# Approximate values from a learned model for known or invented materials (not calculations)

ML-r²SCAN gives LiPb (space group P4/mmm) a K_0 of 36.0 GPa.